Properties predicted by machine learning for real and hypothetical materials (not calculations).

Formula; Functional; Remark; W_sep [J/m^2]
Si3Ge (110) [diamond structure (100)] with a TaB2 (10-12) overlayer; ML-r²SCAN+rVV10; this method failed a lab check; 3.23